{"compound": "cubic calcium nickel oxide Ca₃NiO₄", "space_group": "Pm3̄m, #221", "method": "ML-hybrid DFT (HSE06)", "electronic polarisability [Å³ per formula unit]": 11.7}
{"compound": "MgNiScTaO6", "space_group": "R3", "method": "ML-hybrid DFT (HSE06)", "electronic polarisability [Å³ per formula unit]": 13.1}
{"compound": "Li2GaAlSe4", "space_group": "I-42m", "method": "ML-DFT (r2SCAN)", "electronic polarisability [Å³ per formula unit]": 24.8}
{"compound": "tetragonal zinc copper gold oxide ZnCuAuO₄", "space_group": "I4₁/a, #88", "method": "ML-DFT (r2SCAN)", "electronic polarisability [Å³ per formula unit]": 13.6}
{"compound": "monoclinic strontium magnesium tungsten oxide Sr₃MgW₂O₉", "space_group": "C2, #5", "method": "ML-r2SCAN+U and HSE06", "electronic polarisability [Å³ per formula unit]": 26.1}
{"compound": "Rb2NiO3", "space_group": "Cmce", "method": "ML-hybrid DFT (HSE06)", "electronic polarisability [Å³ per formula unit]": 12.2}
{"compound": "monoclinic Gd₂Si₂O₇", "space_group": "C2/m, #12", "method": "ML-r2SCAN and HSE06", "electronic polarisability [Å³ per formula unit]": 14.3}
{"compound": "cubic BaSrLiReO₆", "space_group": "Fm3̄m, #225", "method": "ML-hybrid DFT (HSE06)", "electronic polarisability [Å³ per formula unit]": 15.1}